Estimates, from a fitted model

For each compound: ML-estimated band-gap energy [eV]; ML-estimated Debye temperature θ_D [K]; ML-estimated volume per atom [Å³]; ML-estimated formation enthalpy [eV/atom]; ML-estimated thermal conductivity λ [W m⁻¹ K⁻¹]
Rb8Ru5S2Cl20O10: 1.7, 149, 25, -1.4, 0.80
RbYTe3O8: 3.5, 244, 17.4, -1.9, 1.20
VI2.7Br0.3: 1.1, 128, 33, -0.68, 0.82
MgGeAg2Te4: 1.1, 170, 31, -0.31, 0.77
LiCs2InBr6: 3.8, 142, 33, -1.7, 0.463
In0.7Ni0.3TaO4: 3.8, 436, 11.7, -2.6, 3.33
Li2CdSiTe4: 1.9, 178, 30, -0.62, 1.55
AgCrGe2O6: 2.6, 417, 11.9, -1.8, 2.80
MnBiO2Br: 2.4, 217, 18.2, -1.5, 1.34
ErV2SbO8: 1.8, 446, 12.2, -2.6, 2.67
AlTl3O6 (C2/c): 2.3, 316, 12.8, -1.4, 3.41
Hg0.87Cd0.13Te (F-43m): 0.14, 138, 34, -0.20, 0.92
Zn8Te3Se7S2: 1.9, 236, 24, -0.64, 1.32
Br0.2Cl0.8: 2.8, 142, 29, -0.13, 1.10
Zn2SnS4: 2.6, 276, 22, -0.79, 2.23
Ga2Te0.95S0.05Se2: 2.0, 210, 28, -0.70, 1.72
Cu9Os9S16: 0.68, 259, 16.8, -0.32, 6.2
Te0.95Se0.05: 0.36, 152, 33, -0.02, 1.30
Rb4InH3S5: 3.3, 172, 26, -0.9, 0.77
CsBiC4S4N4: 3.0, 177, 21, 0.03, 1.21
K3Tl6Ga3Sb2S14: 2.2, 165, 27, -0.69, 0.484
GeZnSe2: 1.6, 218, 24, -0.57, 4.25
NaTlGe3Se8: 2.0, 168, 27, -0.46, 0.54
K2Al3CuSe6: 2.6, 216, 26, -1.2, 0.82